Q: What does ML-DD-RSH-CAM give for K on Ba's site in BaMg2Bi2 (P-3m1) (remark: further charges may be stable)?
A: The charge-state transition level (1-/0) under the CBM is 1.16 eV.

Task: estimate the ML-r2SCAN+rVV10 result for Tl2PdICl3 (Amm2).
Answer: estimated SOC-corrected minimum direct gap 1.03 eV